Estimates, from a fitted model

compound | ML-estimated shear modulus [GPa]
MgPb2OsO6: 52
Al2.04Pt1.96: 82
SrIn9Ni2: 26.6
MgSiLi2: 35.5
Na2CrF5: 25.6
CeHoNi7: 55
As2Ge2O9: 38.1
Cd2Sn: 16.3
Ba2.925Ca0.081Zn0.0276Co0.0414Al1.9Si3O12: 49.5
MnGeIr2: 66
Hf3SiC2: 134
CdTiNi2P2: 64
tetragonal Nb17Ge31 (P-4n2): 117
C0.8N0.2: 48.5
As4Se: 19.1
Na2ZrO3: 56